Estimated by a model fitted to DFT

{"formula": "elemental silicon-I", "case": "substitutional Re atom complexed with the vanadium interstitial", "xc": "estimated HSE06 hybrid DFT", "remark": "shallow levels aren't counted", "(+2/+1) defect level below the bottom of the conduction band [eV]": 0.7}
{"formula": "β-trisilicon tetranitride", "sg": "P6₃/m, #176", "case": "interstitial O diffusion, q=+2", "xc": "estimated r2SCAN meta-GGA", "migration barrier [eV]": 1.27}
{"formula": "zinc-blende ZnTe", "sg": "F-43m, #216", "case": "interstitial He diffusion, q=0", "xc": "ML-r2SCAN meta-GGA", "migration barrier [eV]": 0.59}
{"formula": "ZrSiO4", "sg": "I41/amd", "case": "B on Si's site next to interstitial Li", "xc": "ML-HSE06 hybrid DFT", "association energy for B(Si)⁰ + Liᵢ⁺¹ -> (B(Si)–Liᵢ)⁺¹ (> 0 is attractive) [eV]": 0.57}
{"formula": "polar orthorhombic hafnium dioxide", "sg": "Pca2₁, #29", "case": "K–W complex (K(Hf)–W(Hf))", "xc": "ML-estimated HSE06 hybrid DFT", "association energy for K(Hf)⁻¹ + W(Hf)⁺² -> (K(Hf)–W(Hf))⁺¹ (> 0 is attractive) [eV]": 0.85}
{"formula": "zinc-blende carborundum", "case": "Bi–P complex (Bi(C)–P(C))", "xc": "surrogate HSE06 hybrid DFT", "association energy for Bi(C)⁺¹ + P(C)⁺¹ -> (Bi(C)–P(C))⁺² (> 0 is attractive) [eV]": -0.53}
{"formula": "ordered ferroelectric hafnium zirconate", "sg": "Pc, #7", "case": "interstitial Cr diffusion, q=+3", "xc": "surrogate HSE06 hybrid DFT", "migration barrier [eV]": 2.71}
{"formula": "sapphire (aluminium oxide)", "case": "Cu substitutional on Al complexed with the vanadium interstitial", "xc": "ML-estimated HSE06 hybrid DFT", "remark": "shallow levels aren't counted", "(-1/-2) defect level above the top of the valence band [eV]": 7.22}